## Ag4 Al4 Ba3 in #71
ML-r²SCAN results
shear modulus: 15.4 GPa